Approximate values from a learned model for possibly hypothetical materials (not first-principles results):

ML-r2SCAN meta-GGA run on Ba2 Ga1 In1 O5 in Cmc21, no. 36 finished: energy offset between the first and second valence bands = 0.00 eV